Values estimated by a neural network for materials that may not exist:

| crystal | symmetry | theory | estimated bandgap volume deformation potential αV [eV] |
|---|---|---|---|
| Ba2Fe(PO4)2 | P21/c | ML-r²SCAN+U | 0.2 |
| CdAl2O4 | Fd-3m | ML-r²SCAN+U | -6.3 |
| NiGaF5 | Immm | ML-r²SCAN+U | -2.3 |
| CaO11Sr3Zr3 | P4mm, tetragonal | ML-r²SCAN | -0.7 |
| IrMgO4 | P2/c, monoclinic | ML-r²SCAN+U | 1.0 |
| NiO14Si2TiV3 | P1, triclinic | ML-r²SCAN+U | 1.6 |
| Mg5S4Se | I-4m2, tetragonal | ML-r²SCAN | -4.5 |
| Ga2O4P2SeSr | C2/c, monoclinic | ML-r²SCAN+rVV10 | -0.2 |
| Cu2GeO6Si | Pmma, orthorhombic | ML-r²SCAN+U | 0.0 |
| GaMgMn2O6 | P1, triclinic | ML-r²SCAN+U | 1.4 |
| HgPSe | Pmn21, orthorhombic | ML-r²SCAN+rVV10 | 1.7 |
| S5H4N2O5Pb | P21/c | ML-r²SCAN+rVV10 | 0.9 |
| KMgH3 | Pm-3m | ML-r²SCAN | -4.1 |
| MgO4W | P2/c, monoclinic | ML-r²SCAN | -0.6 |
| Ba2CaSb2 | Ibam, orthorhombic | ML-r²SCAN+rVV10 | 2.2 |
| Ge4H2F2P2O3 | P212121 | ML-r²SCAN+rVV10 | 1.7 |
| Fe4AlGeO8 | P21 | ML-r²SCAN | 1.2 |
| HfNi4Sb4Ti2 | I-42m, tetragonal | ML-r²SCAN | -0.5 |
| OS2Sb2 | C2/m, monoclinic | ML-r²SCAN+rVV10 | 2.1 |
| AgBaLiSiTe4 | I-4, tetragonal | ML-r²SCAN+rVV10 | 2.7 |
| KBiSe2 | R-3m | ML-r²SCAN+rVV10 | -1.3 |
| H22O2Si10Sn | P-1, triclinic | ML-r²SCAN+rVV10 | 1.4 |
| ZnGeMoN4 | R3 | ML-r²SCAN | -1.2 |
| Cs3S4Ta | Pnma, orthorhombic | ML-r²SCAN+rVV10 | -0.1 |
| Al2O9P2Rb2 | P-1, triclinic | ML-r²SCAN | -3.7 |
| La2WN4 | P21/m | ML-r²SCAN | 0.9 |
| K3O4Sb | P4122, tetragonal | ML-r²SCAN | -3.6 |
| AsNa4S8Sc3 | R-3m, rhombohedral | ML-r²SCAN | 0.7 |
| F6H3OP | P-1, triclinic | ML-r²SCAN+rVV10 | -2.4 |
| Co2O14SiTa4 | Cmc21, orthorhombic | ML-r²SCAN | 1.3 |
| AgF6PtRb | P312, trigonal | ML-r²SCAN | 0.4 |
| Al2Be5S8 | I-4m2, tetragonal | ML-r²SCAN | 2.0 |